At the ML-r²SCAN level, Cr-doped Cu at 450 K shows a Gibbs energy of GB segregation of -0.31 eV.